Machine-learning estimates, not calculations

{"formula": "rhombohedral KPrTe2(10-14) on cubic BP(110)", "xc": "ML-estimated r²SCAN+rVV10", "interfacial work of separation [J/m^2]": 0.76}
{"formula": "CrB-type TaB(111) on hexagonal La10Si8O3(10-10)", "xc": "ML-estimated r²SCAN+rVV10", "interfacial work of separation [J/m^2]": 2.66}
{"formula": "cubic TiN(100) on hexagonal PtSn(10-10)", "xc": "ML-estimated r²SCAN+rVV10", "interfacial work of separation [J/m^2]": 0.99}
{"formula": "Fm-3m Fe3Si(110) on Fm-3m TiN(100)", "xc": "ML-estimated r²SCAN+rVV10", "interfacial work of separation [J/m^2]": 2.43}
{"formula": "cubic Mo3Si(110) on monoclinic TaS3(10-2)", "xc": "ML-estimated r²SCAN+rVV10", "interfacial work of separation [J/m^2]": 2.68}
{"formula": "C15 NdMg2(111) on rhombohedral SmSI(0001)", "xc": "ML-estimated r²SCAN+rVV10", "remark": "this method failed a lab check: work of separation", "interfacial work of separation [J/m^2]": 0.74}
{"formula": "Fm-3m Pd(111) on P63/mmc NiAs(10-11)", "xc": "ML-estimated r²SCAN+rVV10", "interfacial work of separation [J/m^2]": 3.18}
{"formula": "body-centered tetragonal In(110) on cubic LaPb3(110)", "xc": "ML-estimated r²SCAN+rVV10", "interfacial work of separation [J/m^2]": 1.24}
{"formula": "P6/mmm SrPd5(0001) on Fm-3m SrF2(111)", "xc": "ML-estimated r²SCAN+rVV10", "remark": "this method failed a lab check: work of separation", "interfacial work of separation [J/m^2]": 0.55}
{"formula": "Pm-3m LiTl(110) on Fm-3m ZrO2(111)", "xc": "ML-estimated r²SCAN+rVV10", "remark": "this method failed a lab check: work of separation", "interfacial work of separation [J/m^2]": 0.79}
{"formula": "rhombohedral Bi(01-15) on cubic BaF2(111)", "xc": "ML-estimated r²SCAN+rVV10", "remark": "this method failed a lab check: work of separation", "interfacial work of separation [J/m^2]": 0.21}
{"formula": "Ce(111) on Re-terminated ReB2(0001)", "xc": "ML-estimated r²SCAN+rVV10", "remark": "this method has passed no lab check, and failed one on pairs that react", "interfacial work of separation [J/m^2]": 3.95}